# A fitted model's guesses

ML-r2SCAN+rVV10 run on ZrTiSi2Se8 (P-6m2) finished: electron mass (in the ab plane) = 1.06 m_e
ML-r2SCAN+U run on SrTeF4 (I4/mcm) finished: electron mass (in the ab plane) = 0.89 m_e
ML-r2SCAN+U run on colquiriite-type LiCaCrF6 finished: electron mass (in the ab plane) = 26.2 m_e
ML-r2SCAN+U run on Rb2MnU3O11 (R-3c) finished: electron mass (in the ab plane) = 27.1 m_e
ML-r2SCAN+rVV10 run on NaYO2 (R-3m) finished: electron mass (in the ab plane) = 0.62 m_e
ML-r2SCAN meta-GGA run on Cs2LiAlF6 (R-3m) finished: electron mass (in the ab plane) = 0.51 m_e
ML-r2SCAN meta-GGA run on Cs2NbCu2F14 (R3m) finished: electron mass (in the ab plane) = 13.5 m_e
ML-r2SCAN+U run on RbBa2Ti2F11 (I4/mmm) finished: electron mass (in the ab plane) = 24.9 m_e
ML-r2SCAN+U run on Ba2HfMoSe6 (I4/mmm) finished: electron mass (in the ab plane) = 0.41 m_e
ML-r2SCAN+U+rVV10 run on K2VBr4 (I4/mmm) finished: electron mass (in the ab plane) = 0.80 m_e
ML-r2SCAN meta-GGA run on SrCu2GeSe4 (I-42m) finished: electron mass (in the ab plane) = 0.255 m_e
ML-r2SCAN meta-GGA run on RbCl2F7 (P-3) finished: electron mass (in the ab plane) = 3.8 m_e